compound	space group	system	theory	remark	result
monolayer SnSe2 on RuO2(110)	-	-	ML-r2SCAN+rVV10 with HSE06 band edges	this method failed a lab check	electron barrier 0.43 eV
rhombohedral RbLi2Sc3Te4S2	R-3m, no. 166	Sc_i center, Δμ at the growth limit of lowest defect ΔHf	ML-r2SCAN+rVV10 with HSE06 band edges	further charges may be stable	formation energy with Fermi level in mid gap 0.94 eV
Fe(110)/LiTaO3(11−20)	-	-	ML-r2SCAN+rVV10	this method failed a lab check	work of separation 1.90 J/m²
Zr2NiCl5	P4/ncc	-	ML-r²SCAN	-	shear modulus 15.7 GPa
orthorhombic Pt3Ge2(100) on cubic BP(111)B, fit 2	-	-	ML-r2SCAN+rVV10 with HSE06 band edges	this method failed a lab check	electron barrier 1.38 eV
Sc0.7Si0.3O1.65 on a WSe2 monolayer substrate	-	-	ML-r2SCAN with hybrid band edges	a learned potential made the glass; this method failed a lab check	electron barrier 1.90 eV
tetragonal Gd3ZrGe9Pt7Rh2	P4mm, no. 99	-	ML-r²SCAN	-	predicted band gap 0.00 eV
triclinic TiP3O8	P1, no. 1	-	ML-r2SCAN+U and HSE06	-	static dielectric constant 5.50